# Properties predicted by machine learning (not calculations)

## Fr6I8Pb (No. 225)
ML-r2SCAN+rVV10 results
predicted band-gap energy: 3.6 eV

## Ba2Sr2P2IrRh (Cmm2), (010) surface
ML-r²SCAN results
surface energy: 0.3 J m⁻²

## Ca3H4I10 (101) surface (No. 2)
ML-r²SCAN results
surface energy: 0.1 J m⁻²

## FeO4Tm2 (No. 74)
ML-r2SCAN+U results
electron effective mass: 0.9 m₀

## B4ScTa (102) surface (No. 71)
ML-r²SCAN results
surface energy: 3.1 J m⁻²

## La3O14Tb3 (No. 14)
ML-r2SCAN+rVV10 results
enthalpy of formation: -2.9 eV/atom

## Be13Cd4Ce6 (No. 229)
ML-r²SCAN results
predicted band-gap energy: 0.0 eV

## Cl12CsPdRuTl2 (No. 8)
ML-r2SCAN+rVV10 results
effective mass (holes): 5 m₀

## interface of SrZrO3 with BaZr0.25Sn0.75O3, pseudomorphic on LaScO3(001)
an ML model of a dielectric-dependent hybrid + SOC results
remark: this method failed a lab check
valence band lineup (SrZrO3 measured from BaZr0.25Sn0.75O3): 0.1 eV

## Fm-3m ThGe (100)/Ia-3 Lu2O3 (110) Schottky contact
ML-r2SCAN+rVV10 with HSE06 band edges results
remark: this method failed a lab check
Schottky barrier height for electrons: 1.6 eV

## InMnO5Si (No. 58), neutral oxygen vacancy (V_{O}), O-rich conditions
ML-r²SCAN results
formation enthalpy: 3.8 eV

## PtTe2 contact on diamond (111)
ML-r²SCAN results
interfacial energy γ: 3.6 J m⁻²

## Cr (110)/B-terminated MoB2 (0001) (rhombohedral MoB2 type)
ML-r2SCAN+rVV10 results
remark: this method failed a lab check
interfacial work of separation: 4.8 J m⁻²

## R32 Ni3Se2 (10-11)/P42/mnm SnO2 (100) Schottky contact
ML-r2SCAN+rVV10 with HSE06 band edges results
remark: this method failed a lab check
Schottky barrier height for electrons: -0.3 eV

## Au3Ca4Mg3Tm2 (No. 123)
ML-r²SCAN results
remark: 4f levels left out
predicted band-gap energy: 0.0 eV

## In2SbTe4Ti (No. 10)
ML-r2SCAN+rVV10 results
plasma energy: 2.4 eV

## Na contact on F-terminated diamond (001)
ML-r²SCAN results
interfacial energy γ: -3.8 J m⁻²

## Pnma Sb2Se3 (100)/Fm-3m Co (110) junction, fit 2
ML-r2SCAN+rVV10 results
remark: this method failed a lab check
interfacial work of separation: 2.2 J m⁻²

## Pd (001)/BeO (11−20) (wurtzite type)
ML-r2SCAN+rVV10 with HSE06 band edges results
Schottky barrier height for electrons: 5.6 eV

## AgCs2NbS4 (No. 70)
ML-r²SCAN results
r2SCAN electronic dielectric constant: 3.9

## Br2Hf2I4ReSe6 (No. 4)
ML-r2SCAN+rVV10 results
electron effective mass: 6 m₀

## RuAl(110) on Li2O(110) (antifluorite structure)
ML-r2SCAN+rVV10 with HSE06 band edges results
Schottky barrier height for electrons: 3.4 eV

## Mg2Ni3O8 (No. 12), vanadium incorporated on the nickel sublattice
an ML model of the study of a defect (r2SCAN, against HSE06's band edges) results
remark: further charges may be stable
defect formation energy for a midgap Fermi level, minimized over the allowed atomic chemical potentials: 0.4 eV

## glassy La–Si–O (29.9 at.% La, 8.4 at.% Si and 61.7 at.% O)
ML-r2SCAN with HSE06's shift results
remark: a learned potential made the glass; this method failed a lab check
predicted Tauc bandgap E_g: 5.4 eV

## Hf2La4Pt5 (No. 72)
ML-r²SCAN results
plasma energy: 2.5 eV

## AsMg2P3Si2 (No. 5), iron incorporated on the silicon sublattice (Fe_{Si})
an ML model of the study of a defect (r2SCAN+rVV10, against HSE06's band edges) results
remark: further charges may be stable
defect formation energy for a midgap Fermi level, minimized over the allowed atomic chemical potentials: 2.3 eV

## AgRh5Y6 (No. 71)
ML-r²SCAN results
plasma energy: 4.4 eV

## 4H-SiC/amorphous Ga0.6In0.4O1.5 interface
ML-r2SCAN with hybrid band edges results
remark: a learned potential made the glass; this method failed a lab check
conduction band lineup (Ga0.6In0.4O1.5 measured from 4H-SiC): -1.8 eV

## GeHfO5Rb2 (No. 63)
ML-r²SCAN results
effective mass (holes): 2.9 m₀

## InLaO4Sr (No. 29), sulfur incorporated on the oxygen sublattice (S_{O}), growth conditions giving the lowest defect formation energy
ML-r2SCAN with HSE06 band edges results
remark: further charges may be stable
defect formation energy with E_F halfway between the VBM and CBM: 2.0 eV

## TaRu on InAs(001)
ML-r²SCAN results
interfacial energy γ: 0.5 J m⁻²

## As2Hf2P4S24Ta (No. 2)
ML-r2SCAN+rVV10 results
effective mass (holes): 10 m₀